Task: estimate the ML-r2SCAN meta-GGA result for AcGa(PO4)2 [P-3].
Answer: static dielectric constant 12.6